# Machine-learning estimates for materials that may not exist

With ML-r2SCAN meta-GGA, we obtain for monoclinic LaCuSi2 (P21/m, #11) a predicted E_gap of 0.00 eV.
With ML-GGA-PBEsol, we obtain for rhombohedral Li4Fe3GaO8 (R-3m, #166) a static dielectric constant κ of 25.0.
Calculations on the (011) surface of Ca2HgO3 (Immm) (from the bulk band edges) with ML-r2SCAN meta-GGA yield an ionization potential of 4.14 eV.
With an ML model of the study of adsorption in HSE06 (starting from r²SCAN's structures), we obtain for the (10-11) surface of Lu7As3Se6 (P-31m) an E_ads of CO (HSE06) of -0.62 eV.
With ML-r²SCAN with HSE06 band edges, we obtain for interstitial O in tetragonal BaPt2O5 (P4/nmm, #129) (in the growth limit that most favours this defect) (remark: further charges may be stable) a defect formation enthalpy with the Fermi energy at midgap of 1.66 eV.
Calculations on tetragonal TaNb2B2 (P4/mbm, #127) with ML-r2SCAN meta-GGA yield a K0 of 260 GPa.
Calculations on the monolayer BiOBr/IrTe2 interface with ML-r²SCAN+rVV10 yield an unrelaxed separation energy per unit area of 0.23 J/m^2.
Calculations on amorphous Zr13.3Hf11.2Al10.5O64.9 with ML-r2SCAN meta-GGA (remark: a learned potential made the glass) yield a static dielectric constant of 17.9.
Calculations on amorphous germanium-silicon-tellurium-sulfur (42 at.% Ge, 9 at.% Si, 13 at.% Te and 36 at.% S) with an ML model of a learned potential yield a volumetric mass density of 3.72 g cm⁻³.
With ML-HSE06 hybrid DFT, we obtain for K2Hf2MnGa3Se10 (Imm2) a predicted E_gap of 0.00 eV.
Calculations on monoclinic Pb2Cu(AsO4)2 (20-1) (C2/m, #12) (from the bulk band edges) with ML-r2SCAN meta-GGA yield an ionization potential of 5.86 eV.
Calculations on tetragonal Mg6CdNiCl16 (110) (P42/mbc, #135) (from the bulk band edges) with ML-HSE06 hybrid DFT yield an ionization potential of 8.67 eV.
Calculations on Zn on Cd's site in CdSiAs2 (I-42d) with ML-r²SCAN with HSE06 band edges (remark: further charges may be stable) yield a (-/0) acceptor level above the valence band of 1.74 eV.
With ML-r2SCAN meta-GGA, we obtain for orthorhombic FePt6Zn5 (013) (Immm, #71) a WF of 4.72 eV.
Calculations on Y3Ti4Co6As3N5 (P4/mmm) with ML-r2SCAN meta-GGA yield a G of 103 GPa.
Calculations on trigonal Ir3Zn2Sn (P-3m1, #164) with ML-r2SCAN meta-GGA yield a predicted E_gap of 0.00 eV.
Calculations on the Hg0.25Mg0.75S0.5625Te0.4375/Al0.875Ga0.125As0.625Sb0.375 heterojunction, (001) orientation, at the in-plane lattice constant of In0.4375Al0.5625As with ML-HSE06 + SOC (remark: this method failed a lab check) yield a CBO (Al0.875Ga0.125As0.625Sb0.375 relative to Hg0.25Mg0.75S0.5625Te0.4375) of 0.56 eV.
With ML-r²SCAN+rVV10, we obtain for amorphous germanium-silicon-sulfur (24 at.% Ge, 31 at.% Si and 45 at.% S) (remark: a learned potential made the glass) a volumetric mass density of 2.68 g cm⁻³.
Calculations on tetragonal Si3Ir2 (P4/mmm, #123) with ML-r²SCAN, quasi-harmonic to first order yield a mean linear thermal expansion coefficient at 300 K from r2SCAN of 7.3 ppm/K.
Calculations on tetragonal Sn2O2Br (I4/mmm, #139) with ML-r²SCAN+rVV10 yield an E_f of -1.27 eV/atom.
With ML-r²SCAN+U and HSE06, we obtain for ZrSnGeO6 (P321) an electronic part of the relative permittivity (εel) of 4.08.
With ML-r²SCAN+rVV10, we obtain for monolayer Bi2Te3 on In(001) an unrelaxed separation energy per unit area of 0.42 J/m^2.
With ML-r2SCAN meta-GGA, we obtain for amorphous Ta20.1Ba7.5Hf4.9O67.5 (remark: a learned potential made the glass) a static dielectric constant of 16.7.
Calculations on the dilute limit of Ag doping in rhombohedral Te (R-3m, #166) with ML-r²SCAN+rVV10 yield an impurity solution energy relative to its pure element of 0.16 eV.